Estimates, from a fitted model

compound | ML-estimated room-temperature thermal conductivity [W m⁻¹ K⁻¹]
thionyl fluoride (SOF2) = 1.44
Ag2Bi2S2.6Se0.4Cl2 = 0.313
orthorhombic Ba1.75Ca0.25Ge (Pnma) = 0.57
Ba3Ti2O7 = 1.55
InAs0.25Sb0.75 = 6.2
K2Ni3Se4 = 1.89
RbAl3H6S2O14 = 2.94
Cs3KTe2 = 0.73
Sc16In2Te6Se5 = 2.36
Cd0.55Hg0.45Te = 1.13
Cu3NbS3.85Se0.15 = 3.62
Tl9BiSe6 = 0.368
Ba2PtO4 = 2.15
CaY2Se4 = 2.04
KY(MoO4)2 = 3.06
Na6La2Tl2Pb2O11 = 1.25
SrGa2GeSe6 = 0.70
Ce0.8Sm0.2O1.85 = 6.1
Cu0.275Ni0.275Ag0.4InTe2 = 0.94
TlAg9S5 = 0.219
Mg0.999Tm0.001SeO4 = 5.1
Na3SrBi2 = 1.19
AgScTe2 = 1.00
P1.4Sb0.6Se3 = 1.29